Compound & Space group & Method & Plasma frequency [eV] \\
\hline
monoclinic Au$_{8}$Ga$_{9}$Ge$_{3}$P$_{4}$Pt$_{16}$ & P2/c & ML-DFT (r2SCAN) & 3.46 \\
orthorhombic FeGa$_{4}$IrY$_{2}$ & Amm2 & ML-DFT (r2SCAN) & 2.85 \\